Estimates, from a fitted model

For each compound: ML-estimated thermal conductivity [W/(m K)]; ML-estimated formation enthalpy [eV/atom]; ML-estimated average atomic volume [Å³]; ML-estimated linear thermal expansion coefficient [ppm/K]; ML-estimated Debye θ [K]
PbRb₄Cl₆: 0.473, -1.9, 33.9, 36, 150
PrSbS₂O: 1.71, -1.8, 21.5, 15, 250
Cd0.87Be0.13Se: 2.40, -0.72, 26.2, 5.4, 190
europium triiodide: 0.95, -1.5, 39.8, 25, 120
Zn₂MgSb₂: 2.04, -0.27, 24.0, 18, 230
YbMg₂As₂: 3.57, -1.1, 23.1, 13, 310
LaPSe₂O: 1.67, -1.8, 23.1, 14, 220
In₃Cr₄Rb₃S₁₂: 1.28, -1.0, 22.5, 14, 260
F₃I: 1.14, -1.3, 17.30, 35, 170
CuCl₀.₀₈As₀.₉₂Se₂: 1.42, -0.19, 22.4, 13, 220
BSi₂: 44.9, -0.03, 13.11, 7.1, 780
Cu₉V₃ZrS₁₅: 2.65, -0.71, 19.79, 11, 280
Mg2Ge0.92Si0.08: 4.45, -0.35, 21.7, 15, 490
GaTbO₃: 5.7, -3.1, 11.34, 9, 510
dithallium triselenide: 0.54, -0.23, 28.1, 20, 130
cubic MnCo₀.₂₄Cu₀.₇₆Sb (F4̄3m, No. 216): 13.7, -0.15, 18.32, 13, 270